Rough figures, taken from calculations and perturbed at random.

As for the (Al_Hf–V_O) defect complex in monoclinic hafnia, the binding energy (positive if they attract) (Al_Hf(-1) + v_O(-1) → Al_Hf–v_O(-2)) with approximate PBE0 comes out at about -0.38 eV.
For 1L-MoSeS/1L-BiOBr (remark: this method failed a lab check: barrier for holes), approximate r2SCAN+rVV10 with HSE06 band edges gives the hole barrier from the lower sheet into the upper as -1.39 eV.
Based on approximate HSE06 + spin-orbit coupling, the electron barrier from the first layer into the second for the interface of HgxMg1−xS (x = 0.3125) with Zn0.75Mg0.25S0.75Te0.25, (001) orientation, at the in-plane lattice constant of GaAs is estimated at about 0.4 eV.
For a system consisting of the cubic CdTe (100)/orthorhombic Si2CN4 (100) heterojunction, the approximate r2SCAN+rVV10 with HSE06 band edges conduction offset (film less substrate) is -2.4 eV.
The approximate HSE06 prediction for the transition level above valence band (0/-4) of interstitial O next to interstitial O in HfZrO4 (Pc, an ordered alloy) (remark: O_i–O_i(-4) may not be converged) is about 2.33 eV.
Within the approximate r2SCAN (VASP, relaxed) approximation, the shift of the electron barrier for substitutional B on Ge site 1 (1 Ti, 3 Ge and 1 Si neighbors) in the amorphous Ti0.50(Si,Ge)0.50 contact film on Si0.5Ge0.5 (sample 1) takes the value about 0.39 eV.
With the approximate r2SCAN with hybrid band edges functional, the electron barrier for the GaN–a-InPrO3 interface (remark: a learned potential made the glass; this method failed a lab check: barrier for electrons; 4f levels left out) works out to about -0.48 eV.
The partition energy (inside Ge less inside Si) obtained with approximate r2SCAN for a substitutional P impurity (Ge or Si site) at the Ge-on-Si(001) interface (impurity sheet density 1.69×10¹⁴ cm⁻²) is about 0.32 eV.
For a system consisting of the rhombohedral Bi2Te3 (0001)/hexagonal PbI2 (0001) [4H polytype] heterojunction, the approximate r2SCAN+rVV10 with HSE06 band edges conduction offset (film less substrate) is about -1.11 eV.
